Estimated by a model fitted to DFT

ML-HSE06 hybrid DFT predicts that Al on W's site next to interstitial F in 2H-WS2 (P63/mmc) (remark: shallow levels aren't counted) has a (3-/4-) defect level above the top of the valence band of 1.49 eV. ML-estimated HSE06 hybrid DFT predicts that the complex formed by vanadium in an interstitial position and manganese at the gallium position in wurtzite GaN (P6_3mc) (remark: shallow levels aren't counted) has a (+/0) defect level above the top of the valence band of 2.63 eV.